Machine-learning estimates

When ErSb(100) on top of RbLaSe$_2$(10$\bar{1}$4) is calculated with ML-r2SCAN+rVV10 (remark: this method failed a lab check), the ideal work of separation (W$_{sep}$) is 0.7 J m-2. We ran ML-r2SCAN+rVV10 on SiC(110) [F$\bar{4}$3m] on top of LaMg$_2$(110) (remark: this method failed a lab check) and found that its ideal work of separation (W$_{sep}$) is 2.9 J m-2. We ran ML-r2SCAN+rVV10 on TiAl(110) on top of Sb$_2$Te(0001) (remark: this method failed a lab check) and found that its ideal work of separation (W$_{sep}$) is 1.4 J m-2. We ran ML-r2SCAN+rVV10 on F-43m GaP(110) on F-43m GaSb(110), fit 3 (remark: this method failed a lab check) and found that its ideal work of separation (W$_{sep}$) is 0.7 J m-2. When InP(110) on top of CuGaSe$_2$(110) is calculated with ML-r2SCAN+rVV10 (remark: this method failed a lab check), the ideal work of separation (W$_{sep}$) is 1.2 J m-2. When P-4m2 InGaSb2(100) [zincblende (110)] on I-42d CuAlS2(101), fit 2 is calculated with ML-r2SCAN+rVV10 (remark: this method failed a lab check), the ideal work of separation (W$_{sep}$) is 0.6 J m-2. We ran ML-r2SCAN+rVV10 on Pnma SrCO3(100) on I4/mmm SrO2(001) (remark: this method failed a lab check) and found that its ideal work of separation (W$_{sep}$) is 0.5 J m-2. We ran ML-r2SCAN+rVV10 on SnO$_2$(100) on top of rhombohedral InSe(0001) (remark: this method failed a lab check) and found that its ideal work of separation (W$_{sep}$) is 0.3 J m-2. When BaF$_2$(111) on top of monoclinic TiO$_2$(10$\bar{1}$) is calculated with ML-r2SCAN+rVV10 (remark: this method failed a lab check), the ideal work of separation (W$_{sep}$) is 0.9 J m-2. We ran ML-r2SCAN+rVV10 on Hf$_2$Ge(211) on top of MoSe$_2$(0001) (remark: this method failed a lab check) and found that its ideal work of separation (W$_{sep}$) is 0.9 J m-2. When Dy(0001) on top of monoclinic MoO$_2$(10$\bar{1}$), lattice match 3 is calculated with ML-r2SCAN+rVV10 (remark: this method failed a lab check), the ideal work of separation (W$_{sep}$) is 3.8 J m-2. When ZrRu(100) on top of monoclinic Ga$_2$O$_3$(100) is calculated with ML-r2SCAN+rVV10 (remark: this method failed a lab check), the ideal work of separation (W$_{sep}$) is 2.4 J m-2. When P63/mmc Ti2InN(0001) on P63/mmc SiC(0001) is calculated with ML-r2SCAN+rVV10 (remark: this method failed a lab check), the ideal work of separation (W$_{sep}$) is 4.3 J m-2. We ran ML-r2SCAN+rVV10 on V$_2$GaC(0001) on top of SrHfO$_3$(010), lattice match 3 (remark: this method failed a lab check) and found that its ideal work of separation (W$_{sep}$) is 2.0 J m-2. When SrCaSi(001) on top of In$_2$O$_3$(100) is calculated with ML-r2SCAN+rVV10 (remark: this method failed a lab check), the ideal work of separation (W$_{sep}$) is 2.7 J m-2. We ran ML-r2SCAN+rVV10 on Sr$_2$Si(010) on top of Rb$_2$O(110) (remark: this method failed a lab check) and found that its ideal work of separation (W$_{sep}$) is 1.0 J m-2. We ran ML-r2SCAN+rVV10 on Fddd TiSi2(111) on Fm-3m Al(111), fit 2 (remark: this method failed a lab check) and found that its ideal work of separation (W$_{sep}$) is 1.9 J m-2. When Ni$_2$Si(100) on top of CaTiO$_3$(001) is calculated with ML-r2SCAN+rVV10 (remark: this method failed a lab check), the ideal work of separation (W$_{sep}$) is 1.6 J m-2. When PdTe(10$\bar{1}$0) on top of Sr$_3$GeO(100) is calculated with ML-r2SCAN+rVV10 (remark: this method failed a lab check), the ideal work of separation (W$_{sep}$) is 1.5 J m-2. We ran ML-r2SCAN+rVV10 on AgLaOS(001) on top of Zr$_3$GeO$_8$(101) (remark: this method failed a lab check) and found that its ideal work of separation (W$_{sep}$) is 1.4 J m-2. We ran ML-r2SCAN+rVV10 on TaC(100) on top of KF(100) (remark: this method failed a lab check) and found that its ideal work of separation (W$_{sep}$) is 0.4 J m-2. We ran ML-r2SCAN+rVV10 on Nb$_3$Si$_2$(100) on top of InGaP$_2$(112) [zincblende (110)] (remark: this method failed a lab check) and found that its ideal work of separation (W$_{sep}$) is 2.5 J m-2. When NiS(11$\bar{2}$0) on top of BeS(100) is calculated with ML-r2SCAN+rVV10 (remark: this method failed a lab check), the ideal work of separation (W$_{sep}$) is 0.9 J m-2. We ran ML-r2SCAN+rVV10 on MgF$_2$(101) on top of Ba$_3$Nb$_2$O$_8$(01$\bar{1}$2) (remark: this method failed a lab check) and found that its ideal work of separation (W$_{sep}$) is 1.0 J m-2.